{"compound": "Cr2Fe3Ni3", "space_group": "Pmm2", "method": "ML-r2SCAN meta-GGA", "estimated Eg [eV]": 0.00}
{"compound": "orthorhombic KO(010) covered by monoclinic MoO2(010)", "method": "ML-r2SCAN+rVV10 with HSE06 band edges", "remark": "this method failed a lab check", "n-SBH [eV]": 3.38}
{"compound": "non-crystalline Zr–Sr–Y–Al–O (19 at.% Zr, 12.4 at.% Sr, 6.2 at.% Y, 1.2 at.% Al and 61.3 at.% O)", "method": "ML-r2SCAN+rVV10", "remark": "a learned potential made the glass", "density [g/cc]": 4.94}
{"compound": "Li3Fe2F7", "space_group": "C2/c", "method": "ML-PBEsol+U", "remark": "without LO-TO splitting", "highest phonon wavenumber at q = 0 (without LO–TO splitting) [cm-1]": 520}